amorphous SiO2/HfO2 with an oxide layer of 75% Sr and 25% Pa by ML-r2SCAN (remark: a learned potential made the glass; this method failed a lab check; the HfO2 is largely crystalline) → change in threshold voltage -0.856 V
amorphous SiO$_{2}$/HfO$_{2}$ with a mixed-oxide dipole layer (75% Cs, 25% Be) by ML-r2SCAN (remark: a learned potential made the glass; this method failed a lab check; the HfO2 is largely crystalline) → change in threshold voltage -1.914 V
amorphous SiO$_{2}$/HfO$_{2}$ with a mixed-oxide dipole layer (75% B, 25% Ga) by ML-r2SCAN (remark: a learned potential made the glass; this method failed a lab check; the HfO2 is largely crystalline) → change in threshold voltage -0.067 V
amorphous SiO2/HfO2 with an oxide layer of 75% Ce and 25% Eu by ML-r2SCAN (remark: a learned potential made the glass; this method failed a lab check; the HfO2 is largely crystalline) → change in threshold voltage -0.465 V
amorphous SiO$_{2}$/HfO$_{2}$ with a mixed-oxide dipole layer (75% Nd, 25% Y) by ML-r2SCAN (remark: a learned potential made the glass; this method failed a lab check; the HfO2 is largely crystalline) → change in threshold voltage -0.545 V
amorphous SiO$_{2}$/HfO$_{2}$ with a mixed-oxide dipole layer (75% Ba, 25% Zr) by ML-r2SCAN (remark: a learned potential made the glass; this method failed a lab check; the HfO2 is largely crystalline) → change in threshold voltage -1.134 V
amorphous SiO$_{2}$/HfO$_{2}$ with a mixed-oxide dipole layer (75% Lu, 25% Ta) by ML-r2SCAN (remark: a learned potential made the glass; this method failed a lab check; the HfO2 is largely crystalline) → change in threshold voltage -0.140 V
amorphous SiO$_{2}$/HfO$_{2}$ with a mixed-oxide dipole layer (75% Sr, 25% Ce) by ML-r2SCAN (remark: a learned potential made the glass; this method failed a lab check; the HfO2 is largely crystalline) → change in threshold voltage -0.912 V
amorphous SiO$_{2}$–HfO$_{2}$ dielectric stack whose tungsten oxide interlayer contains 10.9×10¹⁴ cations per square centimetre by ML-r2SCAN (remark: a learned potential made the glass; this method failed a lab check; the HfO2 is largely crystalline) → change in threshold voltage -0.222 V
amorphous SiO$_{2}$/HfO$_{2}$ with a mixed-oxide dipole layer (75% Ge, 25% Ga) by ML-r2SCAN (remark: a learned potential made the glass; this method failed a lab check; the HfO2 is largely crystalline) → change in threshold voltage -0.006 V
amorphous SiO$_{2}$/HfO$_{2}$ with a mixed-oxide dipole layer (75% Na, 25% Yb) by ML-r2SCAN (remark: a learned potential made the glass; this method failed a lab check; the HfO2 is largely crystalline) → change in threshold voltage -1.336 V
amorphous SiO2/HfO2 with an oxide layer of 50% Ag and 50% Mg by ML-r2SCAN (remark: a learned potential made the glass; this method failed a lab check; the HfO2 is largely crystalline) → change in threshold voltage -0.789 V
amorphous SiO$_{2}$/HfO$_{2}$ with a mixed-oxide dipole layer (50% La, 50% Te) by ML-r2SCAN (remark: a learned potential made the glass; this method failed a lab check; the HfO2 is largely crystalline) → change in threshold voltage -0.625 V
amorphous SiO$_{2}$/HfO$_{2}$ with a mixed-oxide dipole layer (75% Gd, 25% In) by ML-r2SCAN (remark: a learned potential made the glass; this method failed a lab check; the HfO2 is largely crystalline) → change in threshold voltage -0.368 V
amorphous SiO$_{2}$/HfO$_{2}$ with a mixed-oxide dipole layer (75% Ca, 25% Sn) by ML-r2SCAN (remark: a learned potential made the glass; this method failed a lab check; the HfO2 is largely crystalline) → change in threshold voltage -0.691 V
amorphous SiO$_{2}$/HfO$_{2}$ with a mixed-oxide dipole layer (75% Ag, 25% Al) by ML-r2SCAN (remark: a learned potential made the glass; this method failed a lab check; the HfO2 is largely crystalline) → change in threshold voltage -0.799 V
amorphous SiO$_{2}$/HfO$_{2}$ with a mixed-oxide dipole layer (75% Sn, 25% Pb) by ML-r2SCAN (remark: a learned potential made the glass; this method failed a lab check; the HfO2 is largely crystalline) → change in threshold voltage -0.276 V
amorphous SiO$_{2}$/HfO$_{2}$ with a mixed-oxide dipole layer (50% Be, 50% La) by ML-r2SCAN (remark: a learned potential made the glass; this method failed a lab check; the HfO2 is largely crystalline) → change in threshold voltage -0.354 V
amorphous SiO$_{2}$/HfO$_{2}$ gate stack with 10.9×10¹⁴ cations/cm² in its 50% Al–50% Zr oxide dipole layer by ML-r2SCAN (remark: a learned potential made the glass; this method failed a lab check; the HfO2 is largely crystalline) → change in threshold voltage 0.038 V
amorphous SiO$_{2}$/HfO$_{2}$ with a mixed-oxide dipole layer (50% Sr, 50% Th) by ML-r2SCAN (remark: a learned potential made the glass; this method failed a lab check; the HfO2 is largely crystalline) → change in threshold voltage -0.797 V
amorphous SiO$_{2}$/HfO$_{2}$ with a mixed-oxide dipole layer (75% Rb, 25% Tc) by ML-r2SCAN (remark: a learned potential made the glass; this method failed a lab check; the HfO2 is largely crystalline) → change in threshold voltage -1.511 V
amorphous SiO2/HfO2 with an oxide layer of 75% Ta and 25% V by ML-r2SCAN (remark: a learned potential made the glass; this method failed a lab check; the HfO2 is largely crystalline) → change in threshold voltage -0.285 V
amorphous SiO2/HfO2 with an oxide layer of Al, at 10.9×10¹⁴ cations/cm² by ML-r2SCAN (remark: a learned potential made the glass; this method failed a lab check; the HfO2 is largely crystalline) → change in threshold voltage 0.200 V
amorphous SiO$_{2}$/HfO$_{2}$ with a mixed-oxide dipole layer (50% Mo, 50% Tm) by ML-r2SCAN (remark: a learned potential made the glass; this method failed a lab check; the HfO2 is largely crystalline) → change in threshold voltage -0.130 V